| Crystal | Theory | Remark | Formation energy [eV atom⁻¹] |
|---|---|---|---|
| a-(Ga2O3)0.437(La2O3)0.348(TiO2)0.214 | ML-DFT-r2SCAN | a learned potential made the glass | -2.94 |
| a-Ge43As25Se32 (at.%) | ML-r2SCAN+D3 | a learned potential made the glass | -0.03 |